Estimates, from a fitted model

# ML-estimated average volume per atom [Å³ per atom]; ML-estimated Debye temperature [K]; ML-estimated linear thermal expansion coefficient [ppm/K]; ML-estimated highest phonon frequency [cm⁻¹]; ML-estimated volume modulus [GPa]
NaAgWO4: 14.1 230 17.5 901 60
Zn3B2CoO: 10.6 450 12.9 798 143
Y2GaPd2: 21 242 14.0 200 90
RbCdI3: 40 115 31.0 155 14.9
Co0.4Sc0.6RuGe: 14.8 370 10.7 311 176
Al2SiSrSe6: 25 239 11.8 489 38.1
SnFeBO4: 11.7 416 9.5 1284 92
B5Li3SSe8: 20 222 16.2 900 23.6
NaNiAg3Sn6N6: 17.7 256 13.5 614 75
Si6PH15SO5: 13.1 299 21.6 2567 12.4
CuInN9H7: 10.0 314 22.8 3292 23.1
MnTeO3: 14.7 305 12.4 718 58
monoclinic NiP2H8O10 (P21/c, No. 14): 8.8 494 18.8 3412 41.7
ZnNi2O3: 9.5 533 11.4 537 184
Sr6Sc2Ag2TeSe9: 26 232 15.0 249 49.5
Cd2PdGeP4: 21 289 8.0 403 81
K2NaTmCl6: 28 218 31.7 288 20.5
N4H9Cl2Si: 10.6 337 28.5 3393 16.6
Si10Co4Ni5: 11.7 531 11.2 427 182
Ag3Zn2O4: 13.7 245 9.8 610 94
C14H24SnN2O15P4: 10.0 287 26.2 3421 13.9
TmAg3SnS5: 22 206 12.7 344 57
MnSn(InO3)2: 12.3 417 8.4 642 166
CeIrSn3: 24 219 12.8 217 90